Estimates, from a fitted model

For each compound: ML-estimated elastic constant C44 [GPa]; ML-estimated average atomic volume [Å³]; ML-estimated thermal conductivity κ [W/(m K)]
Pr0.94Sm0.06 is 15.9, 34.6, 7.9
Co0.8Mn0.2 is 130, 11.67, 54
BaZnC2O6 is 20.1, 12.28, 1.95
BiCa is 18.6, 32.3, 24.8
PrFe11P is 75, 13.26, 10.6
BeMnF6 (#148) is 41.7, 11.46, 4.23
BeTi2Dy2O8 is 78, 11.48, 2.30
K0.06Rb0.94Cl is 4.81, 35.8, 1.91
YbGe3 is 52, 19.58, 18.7
Rb0.99K0.01Sn2Br5 is 9.3, 32.8, 0.452
Ni3GaInSb2As2 is 41.0, 18.32, 21.0
V0.02Mn0.98 is 104, 12.27, 5.9
LaO is 54, 17.13, 42.8
Ta0.22W0.78 is 133, 16.22, 113
SiRu3 is 129, 13.15, 18.6
PdW2O8 is 51, 13.36, 5.1